Estimates, from a fitted model

# ML-estimated E_g [electron volts]
LiRb2SbS4 = 2.70
Na2Hg3(SnSe4)2 = 1.81
ZnNi(SN)4 = 2.07
Sr2ZrSn0.84Ti0.16O6 = 4.05
As4 Be4 Na2 O11 = 4.90
MgCl1.9Br0.1 = 7.38
Se5 Sr1 Zr2 = 1.20
BiFe0.72Sc0.28O3 = 2.24
Ba0.22Sr0.78SnO3 = 4.04
Cs2 S6 Te1 W1 = 2.00
KSb0.8Cl0.2 = 1.23
CdSe0.72S0.28 = 1.87
Ga1 Gd1 Sr2 Te5 = 1.20
Ge2Se0.95O0.05S = 1.40
TlEr0.9Dy0.1O2 = 2.75
Cd4 Ga5 Rb1 Te12 = 1.60